These calculated values have been blurred a little, so none is exact.

In the approximate r²SCAN with HSE06 band edges description of the La/InAlP2 (001) interface (remark: this method failed a lab check: a barrier's change between two contacts on one III–V crystal; this method failed a lab check: a barrier's change between two nitrides or other such compounds on Si or Ge), the φBp is 1.45 eV.
Modelling Ga on Al's site next to Si on Al's site in θ-Al2O3 (C2/m) with approximate HSE06 hybrid DFT, one finds that the (+1/-1) charge transition level below the CBM is about 0.94 eV.
The approximate r2SCAN meta-GGA functional places the relative energy of the most stable configuration found at 4.26 Å separation (q = 0, closest pair set to zero) for F on O's site next to In on Sn's site in rutile SnO2 (P42/mnm) at about 0.5 eV.
Note that the approximate r²SCAN (Ansatz, on a learned potential's structure, coarse mesh) average segregation energy per defect for a (11-24) Ru GB with C solute in interstitial void 2 is about -1.15 eV.
For reference, the approximate r2SCAN meta-GGA segregation energy E_seg from the Al0.25Ga0.75As interior for Al0.25Ga0.75As on (001) GaAs with Sb substitution for As at the interface (1.56×10¹⁴ per cm²) is -0.04 eV.
At the approximate HSE06 hybrid DFT level, the (+1/0) charge transition level below the CBM for the boron-boron pair (B(Ga)–B(Ga)) in wurtzite GaN (P63mc, hexagonal) is 1.93 eV.
We report the approximate r²SCAN+rVV10 with HSE06 band edges conduction band offset ΔEc (positive if lower in the substrate) for SnO (001) on cubic C (100) as -3.86 eV.
Turning to WS2 (0001) on AlP (110), the approximate r²SCAN+rVV10 with HSE06 band edges valence band offset ΔEv (positive if lower in the substrate) amounts to 0.6 eV.
For a system consisting of In0.5Al0.5As on (001) In0.5Ga0.5As with S substitution for As at the interface (1.44×10¹⁴ per cm²), the approximate HSE06 hybrid DFT impurity energy difference (In0.5Al0.5As bulk minus In0.5Ga0.5As bulk) is -0.09 eV.
Property: interface segregation energy E_seg with respect to bulk Si; system: an interstitial O atom at the Si0.5Ge0.5-on-Si(001) interface (1.69×10¹⁴ per cm²) (remark: the alloy is an ordered stand-in); approximate r2SCAN meta-GGA value: about -0.10 eV.
Note that the approximate r2SCAN meta-GGA relative energy of the most stable configuration found at 4.6 Å separation (q = -1, closest pair set to zero) for the carbon-niobium pair (C(O)–Nb(Hf)) in monoclinic HfO2 is 1.37 eV.
